Rough figures, taken from calculations and perturbed at random.

Applied to diffusion of interstitial K in Si (1+ charge state), approximate DFT-HSE06 gives the migration barrier (in all three dimensions) as about 1.48 eV.
The value we adopt for the approximate DFT-r2SCAN migration barrier (in all three dimensions) of In migration by the vacancy mechanism in Pt (Fm-3m, fcc, on Pt's site, paired with a vacancy of Pt) is about 0.80 eV.
This section concerns Ge migration by the vacancy mechanism in GaAs (F-43m, zinc-blende, on Ga's site, paired with a vacancy of Ga, charge -2), whose migration barrier (in all three dimensions) in approximate DFT-r2SCAN is about 2.09 eV.
Our approximate DFT-HSE06 estimate of the migration barrier (along [0 0 1]) for vacancy-mediated Sn diffusion on the Hf sublattice in monoclinic HfO₂ (P2₁/c, #14, 4- charge state) is 3.24 eV.
With approximate DFT-r2SCAN, the migration barrier (in all three dimensions) for diffusion of interstitial Co in Ga1 P1 (neutral charge state, unpaired electrons: 1) (remark: The search reached its limit of time before it had tried every likely hop, so a lower path is likelier than usual) is about 0.8 eV.
System: P migration by the vacancy mechanism in ZnTe (F-43m, zinc-blende, on Te's site, paired with a vacancy of Te, charge +1); functional: approximate DFT-r2SCAN; migration barrier (in all three dimensions): about 2.38 eV.
